Estimated by a model fitted to DFT

1. Fm-3m LaTe(100) on P63mc MoN(10-10): ML-estimated r²SCAN+rVV10 work of separation (WoS) 1.8 J m⁻²
2. Pnma Ir3Si4(100) on Cmce LaOS(110): ML-estimated r²SCAN+rVV10 (remark: this method failed a lab check: work of separation) work of separation (WoS) 2.2 J m⁻²
3. SrSn2As2(0001)/NbSe2(0001) junction: ML-estimated r²SCAN+rVV10 work of separation (WoS) 0.4 J m⁻²
4. Ti(10-11)/AlGaN2(100) [wurtzite (11-20)] junction: ML-estimated r²SCAN+rVV10 (remark: this method failed a lab check: work of separation) work of separation (WoS) 3.5 J m⁻²